Surrogate-model predictions

1. tetragonal CdAs<sub>2</sub>(100) grown on orthorhombic BaCu<sub>2</sub>S<sub>2</sub>(101): ML-r2SCAN+rVV10 work of separation 0.8 J/m²
2. hexagonal Pd<sub>2</sub>Si(11-21) grown on cubic Fe<sub>4</sub>N(111): ML-r2SCAN+rVV10 work of separation 3.7 J/m²
3. cubic Ir<sub>2</sub>P(110) grown on cubic Rh<sub>2</sub>P(110): ML-r2SCAN+rVV10 work of separation 4.7 J/m²
4. cubic VIr<sub>3</sub>(100) grown on tetragonal Ni<sub>3</sub>P(100): ML-r2SCAN+rVV10 work of separation 4.8 J/m²
5. orthorhombic V<sub>2</sub>C(110) grown on cubic FeNi<sub>3</sub>(110): ML-r2SCAN+rVV10 work of separation 5.7 J/m²
6. Fd-3m LaRh2(100) on F-43m GaP(100): ML-r2SCAN+rVV10 (remark: this method failed a lab check: work of separation) work of separation 3.6 J/m²
7. Mo(110) on WSi-ended W5Si3(110) (W5Si3 structure): ML-r2SCAN+rVV10 (remark: this method has passed no lab check, and failed one on pairs that react) work of separation 4.9 J/m²
8. Fd-3m ZrW2(110) on I-42d ZnGeP2(110): ML-r2SCAN+rVV10 (remark: this method failed a lab check: work of separation) work of separation 4.1 J/m²